These calculated values have been blurred a little, so none is exact.

If you need the change in n-type Schottky barrier height for As for Ge in plane 1 (site 3, with 1 Ti, 2 Ge and 1 Si as neighbours) at a contact of amorphous Ti0.33(Si,Ge)0.67 on Si0.5Ge0.5, sample 2, approximate HSE06 with spin–orbit coupling gives about -0.30 eV.
Method: approximate r²SCAN (VASP, relaxed, force limit: 0.01); property: change in n-type Schottky barrier height; structure: the sulfur dopant replacing silicon at site 6 of atomic plane 4 (coordinated by 4 Si) at the interface between silicon and amorphous Ti0.50Si0.50, wide sample 8; value: -0.44 eV.
For the P-on-Si defect in atomic layer 3 (site 1, next to 4 Si atoms) of the Si/amorphous Ti0.33Si0.67 junction, sample 3, the change in n-type Schottky barrier height at the approximate r²SCAN (VASP, unrelaxed, k points: 4) level of theory is about -0.76 eV.
For the arsenic interstitial at site 2 (2 Ti and 6 Si neighbours) in an amorphous Ti0.50Si0.50 contact layer on silicon (sample 1), the approximate HSE06 with spin–orbit coupling change in n-type Schottky barrier height is 0.2 eV.
